Machine-learning estimates, not calculations

1. alpha-Al2O3 (R-3c), extra, interstitial iron atom beside phosphorus replacing an aluminum atom: ML-estimated HSE06 E_B (neutral) 1.54 eV
2. InGaZnO4 (P2/m), nearest-neighbour configuration of Sn occupying one In site and Ag at a site normally held by Ga, an ordered alloy: surrogate HSE06 defect-pair binding energy for Ag_Ga(0) + Sn_In(+1) → Ag_Ga–Sn_In(+1) 0.13 eV
3. zinc-blende CdTe, beryllium atom occupying a cadmium site paired with zinc substituting for cadmium: ML-estimated HSE06 neutral-state association energy 0.04 eV
4. 4H-SiC (P63mc), substitutional Au on the Si sublattice beside As in place of one Si atom: ML-predicted HSE06 binding energy when E_F lies at the valence band's top -0.01 eV
5. Hf0.5Zr0.5O2 in hafnia's polar orthorhombic form, with Hf and Zr in alternate (001) planes, Te_O substitutional defect adjacent to Sr occupying one Zr site: ML-estimated HSE06 binding energy (positive if they attract) (Fermi level at mid-gap) 0.5 eV
6. zinc-blende GaAs (F-43m), S on As's site next to W on Ga's site: ML-HSE06 Fermi-level-dependent binding energy at the valence band's top -0.68 eV
7. monoclinic HfO2 (P21/c), substitutional Nb on the Hf sublattice next to a Li atom at an interstitial site: ML-predicted HSE06 binding energy of the complex formed via Nb_Hf(+1) + Li_i(+1) → Nb_Hf–Li_i(+2) -0.09 eV
8. zinc-blende AlAs, vacancy of As next to interstitial Cu: ML-predicted HSE06 association energy for v_As(-1) + Cu_i(-1) → v_As–Cu_i(-2) 1.44 eV
9. bulk 2H-WS2, W substituting for S paired with Y at a W site: ML-HSE06 binding energy of the 0 complex 0.47 eV
10. SiGe, ordered as zinc blende (the real alloy is random), In_Si-C_i pair: estimated HSE06 energy lowering upon pairing, In_Si(-1) + C_i(+1) → In_Si–C_i(0) 0.69 eV
11. wurtzite GaN, nearest-neighbour pair of Be occupying one Ga site and a single Y atom replacing Ga: ML-predicted HSE06 equilibrium binding energy at the valence band's top 0.36 eV
12. bixbyite In2O3 (Ia-3), nearest-neighbour pair of the O interstitial and the Cu interstitial: surrogate HSE06 binding energy (positive if they attract) (Cu_i(+2) + O_i(0) → Cu_i–O_i(+2)) 0.45 eV